Please note that all values here are machine-learned estimates of the indicated method's results, not actual calculations or measurements. Some random noise has been added.

ML-DFT-r2SCAN predicts the work of separation after relaxation for In(101) on Si2N2O(010) (sinoite type) with Al impurities at 3.5e14 cm⁻² trapped beneath the film (remark: not checked against measurements) to be 1.1 J m-2.
ML-r²SCAN+rVV10 relaxed work of separation (cost per unit area of detaching the film, with the impurity on the more favourable face) for the Cu(111)/TiN(001) (rock salt type) interface with 12.6 B atoms per square nanometre (remark: this method has passed no lab check, and failed one on pairs that react): about 2.81 J m-2.
The ML-r²SCAN+rVV10 relaxed film-substrate work of separation for the interface between Pd(111) and MoC(10-10) (tungsten carbide type) containing a sheet density of 7.3e14 C atoms per cm² (remark: this method has passed no lab check, and failed one on pairs that react) is 3.80 J m-2.
Property: relaxed separation energy per unit area; system: LaAlO3(11-20) (rhombohedral perovskite type) covered first with B impurities at 1.1e15 cm⁻² and then with V(110) (remark: this method failed a lab check: a work of adhesion's change between two substrates); ML-r²SCAN+rVV10 value: 1.81 J m-2.
This section concerns the TiN(001)/ZrO2(100) (polar orthorhombic hafnia structure) interface after the addition of 7.0 atoms/nm² of O (remark: this method failed a lab check: a work of adhesion's change between two substrates), whose relaxed work of separation (impurity left on the energetically preferred surface) in ML-r²SCAN+rVV10 is 2.3 J m-2.
In the case of Cr(110) on VSi-terminated V3Si(001) (A15 type) with an amount of B equivalent to 0.92 ML between them (remark: not checked against measurements), the relaxed work of separation (cost per unit area of detaching the film, with the impurity on the more favourable face) from ML-DFT-r2SCAN is 4.9 J m-2.
In the case of Ir(111) on La2O3(0001) (A-type sesquioxide type) with a sheet density of 7.5e14 B atoms per cm² trapped beneath the film (remark: not checked against measurements), the relaxed interfacial work of separation from ML-DFT-r2SCAN is 2.2 J m-2.
In this work, the work of adhesion (energy per area to part the interface into relaxed surfaces, leaving the impurity where the energy is lower) for Li2O(111) (antifluorite type) covered first with 3.4 atoms of B per square nanometre and then with Sn(100) (remark: this method failed a lab check: a work of adhesion's change between two substrates) at the ML-r²SCAN+rVV10 level is 0.7 J m-2.
Evaluating the work of separation (relaxed, with the impurity staying on whichever surface gives the lower energy) for a film of CoAl(110) on WSi-terminated W5Si3(110) (W5Si3 type) with 12.0 atoms/nm² of F at the interface (remark: not checked against measurements) with ML-DFT-r2SCAN gives 0.52 J m-2.
The ML-DFT-r2SCAN number for the work of adhesion (energy per area to part the interface into relaxed surfaces, leaving the impurity where the energy is lower) of TiSi(001) (FeB type) covered first with 1.25 ML of C and then with In(101) (remark: not checked against measurements) is 0.6 J m-2.
Estimated relaxed separation work for an interface holding Si at 7.8 atoms per nm² between Ta(110) and Ti2N(111) (anti-rutile type) (remark: not checked against measurements) (ML-DFT-r2SCAN): about 2.2 J m-2.
Modelling the Cr(110)/Na2O(111) (antifluorite type) boundary decorated with N at an areal density of 7.7 nm^-2 (remark: not checked against measurements) with ML-DFT-r2SCAN, one finds that the relaxed work of separation (impurity left on the energetically preferred surface) is 0.2 J m-2.
ML-r²SCAN+rVV10 puts the relaxed separation work (lower of the values for leaving the impurity on the film or on the substrate) for the Ru(0001)/SiO2(101) (α-cristobalite structure) interface after the addition of 3.7 atoms of N per square nanometre (remark: this method failed a lab check: a work of adhesion's change between two substrates) at 0.5 J m-2.
The work of separation obtained with ML-r²SCAN+rVV10 for Ni(111) on WO3(010) (monoclinic tungsten trioxide type) with 1.8 B atoms per square nanometre trapped beneath the film (remark: this method failed a lab check: a work of adhesion's change between two substrates) is 0.8 J m-2.
Turning to B-terminated W2B(001) (CuAl2 type) covered first with 4.9e14 S atoms per square centimetre and then with W(110) (remark: this method has passed no lab check, and failed one on pairs that react), the ML-r²SCAN+rVV10 interfacial work of separation (both surfaces relaxed, impurity retained by the one that binds it more strongly) amounts to about 1.3 J m-2.
At the ML-DFT-r2SCAN level, the film-substrate work of separation (including relaxation, with the impurity remaining on the surface where it is more stable) for an interface holding 1.1e15 atoms/cm² of O between Cu(111) and Ga2O3(100) (β-gallia structure) (remark: not checked against measurements) is 0.6 J m-2.
[ML-DFT-r2SCAN] The work of separation (relaxed, with the impurity staying on whichever surface gives the lower energy) for Ir(111) on Na2O(111) (antifluorite type) with 5.8e14 Cr atoms per square centimetre where the two meet (remark: not checked against measurements) is 2.33 J m-2.
For a system consisting of the Co(0001)/VB(111) (CrB type) stack with 7.2 atoms of H per square nanometre between the layers (remark: not checked against measurements), the ML-DFT-r2SCAN work of separation is 4.14 J m-2.
